Machine-learning estimates, not calculations

4H-SiC, diffusion of interstitial Co, q=+3
functional: ML-estimated HSE06
migration barrier: 3.22 eV

rock-salt TaC, v(Ta)-mediated Ge(Ta) diffusion
functional: surrogate r2SCAN
migration barrier: 4.38 eV

diamond-cubic Si, diffusion of interstitial Sr, q=+2
functional: estimated HSE06
migration barrier: 1.57 eV

rutile TiO2, diffusion of interstitial Mo, q=+4
functional: estimated r2SCAN
migration barrier: 1.53 eV

MgO [Fm-3m], He migration by the interstitial mechanism, rock-salt, charge +2
functional: ML-estimated HSE06
migration barrier: 1.15 eV

hcp Ru, v(Ru)-mediated Al(Ru) diffusion
functional: surrogate r2SCAN
migration barrier: 2.07 eV

β-Si3N4, diffusion of interstitial Re, q=+3
functional: ML-predicted r2SCAN
migration barrier: 0.85 eV

zinc-blende CdTe, diffusion of interstitial N, q=+1
functional: ML-estimated HSE06
migration barrier: 1.02 eV

rhombohedral LaAlO3, diffusion of interstitial Pd, q=+1
functional: ML-r2SCAN
migration barrier: 1.73 eV

fcc Ag, v(Ag)-mediated Pd(Ag) diffusion
functional: ML-predicted r2SCAN
migration barrier: 0.73 eV

tetragonal ZrO2, diffusion of interstitial Pd, q=0
functional: estimated HSE06
migration barrier: 1.26 eV

rock-salt ZrN, diffusion of interstitial B
functional: ML-r2SCAN
migration barrier: 1.67 eV

zinc-blende ZnS, diffusion of interstitial Lu, q=+1
functional: ML-predicted r2SCAN
migration barrier: 1.14 eV

zircon-type ZrSiO4, diffusion of interstitial vanadium, q=+5
functional: ML-estimated r2SCAN
migration barrier: 0.97 eV

zinc-blende AlAs, diffusion of interstitial Co, q=+1
functional: ML-r2SCAN
migration barrier: 0.61 eV

In2O3 [Ia-3], Li migration by the vacancy mechanism, bixbyite, on In's site, paired with a vacancy of In, charge -5
functional: ML-HSE06
migration barrier: 1.58 eV

α-quartz SiO2, v(O)-mediated F(O) diffusion, q=+3
functional: ML-predicted r2SCAN
migration barrier: 2.98 eV

zinc-blende InP, diffusion of interstitial Mo, q=0
functional: surrogate r2SCAN
migration barrier: 1.04 eV

C [Fd-3m], Al migration by the vacancy mechanism, diamond-cubic, on C's site, paired with a vacancy of C, charge +1
functional: ML-estimated r2SCAN
migration barrier: 8.63 eV

WC-type TaN, v(N)-mediated Co(N) diffusion
functional: ML-estimated r2SCAN
migration barrier: 4.66 eV

corundum Al2O3, v(O)-mediated Br(O) diffusion, q=-1
functional: ML-estimated r2SCAN
migration barrier: 5.21 eV

rhombohedral YOF, diffusion of interstitial Be, q=+2
functional: surrogate r2SCAN
migration barrier: 0.99 eV

Ga2O3 [C2/m], Mo migration by the interstitial mechanism, β-phase, charge +6
functional: ML-r2SCAN
migration barrier: 2.04 eV

tetragonal SnO, diffusion of interstitial S, q=-2
functional: surrogate HSE06
migration barrier: 0.44 eV

rutile SnO2, diffusion of interstitial Re, q=+3
functional: estimated r2SCAN
migration barrier: 1.6 eV

wurtzite AlN, diffusion of interstitial vanadium, q=+3
functional: ML-r2SCAN
migration barrier: 2.1 eV

monoclinic HfO2, diffusion of interstitial Co, q=+3
functional: ML-r2SCAN
migration barrier: 3.73 eV

C54 TiSi2, v(Ti)-mediated Se(Ti) diffusion
functional: ML-predicted r2SCAN
migration barrier: 4.31 eV

garnet Y3Al5O12, diffusion of interstitial Hf, q=+4
functional: surrogate HSE06
migration barrier: 1.75 eV

HfZrO4 [Pc], Ta migration by the interstitial mechanism, ordered ferroelectric, charge +5
functional: surrogate r2SCAN
migration barrier: 2.46 eV

GeO2 [P3121], N migration by the vacancy mechanism, α-quartz, on O's site, paired with a vacancy of O, charge +3
functional: ML-estimated HSE06
migration barrier: 2.63 eV

zinc-blende ZnTe, v(Zn)-mediated Ge(Zn) diffusion, q=0
functional: ML-HSE06
migration barrier: 1.76 eV